ML estimates for known or invented materials (not simulated directly):

ML-r2SCAN gives YbZn (Pm-3m) a free-carrier plasma frequency of 4.6 eV.